ML-DFT-r2SCAN predicts that KSbTeO6 (space group P312) (at 300 K) has a wavenumber below which vibrational modes carry 90% of the heat current of 224 1/cm.

ML-r²SCAN+rVV10 predicts that Ca6 Hf1 S8 (space group Fm-3m, cubic) (temp. 300 K) has a wavenumber below which vibrational modes carry 90% of the heat current of 169 1/cm.

ML-r²SCAN+U gives Ac1 Ag1 Co1 O6 (space group I-4c2, tetragonal) (temp. 300 K) a wavenumber below which vibrational modes carry 90% of the heat current of 156 1/cm.

ML-r²SCAN+U+rVV10 predicts that Na2WCl6 (space group P21/c) (at 300 K) has a wavenumber below which vibrational modes carry 90% of the heat current of 94 1/cm.